{"formula": "cubic BaS(100) with an α-GaF3(10-14) overlayer, fit 2", "xc": "ML-r2SCAN+rVV10 with HSE06 band edges", "conduction band discontinuity ΔE_c (positive if higher in the film) [eV]": -0.7}
{"formula": "P21/c BaO2H2(001) on I-42d CuGaSe2(101), fit 2", "xc": "ML-r2SCAN+rVV10 with HSE06 band edges", "conduction band discontinuity ΔE_c (positive if higher in the film) [eV]": 3.1}
{"formula": "Fm-3m MgS(100) on R-3c Al2O3(0001), fit 2", "xc": "ML-r2SCAN+rVV10 with HSE06 band edges", "conduction band discontinuity ΔE_c (positive if higher in the film) [eV]": -2.3}
{"formula": "tetragonal HgCdTe2(100) [zincblende (110)] with a scheelite-type CaWO4(101) overlayer", "xc": "ML-r2SCAN+rVV10 with HSE06 band edges", "conduction band discontinuity ΔE_c (positive if higher in the film) [eV]": 2.5}
{"formula": "trigonal HfS2(0001) with a cubic GaAs(110) overlayer", "xc": "ML-r2SCAN+rVV10 with HSE06 band edges", "conduction band discontinuity ΔE_c (positive if higher in the film) [eV]": 0.9}
{"formula": "P63/m Ba4Ta2O9(10-10) on Pa-3 PtP2(100), fit 2", "xc": "ML-r2SCAN+rVV10 with HSE06 band edges", "conduction band discontinuity ΔE_c (positive if higher in the film) [eV]": 2.4}
{"formula": "MoSi2-type OsAl2(101) with a mullite-type Bi2Al4O9(010) overlayer", "xc": "ML-r2SCAN+rVV10 with HSE06 band edges", "conduction band discontinuity ΔE_c (positive if higher in the film) [eV]": -0.2}
{"formula": "R-3c Al2O3(0001) on Fd-3m Si(100)", "xc": "ML-r2SCAN+rVV10 with HSE06 band edges", "conduction band discontinuity ΔE_c (positive if higher in the film) [eV]": 3.4}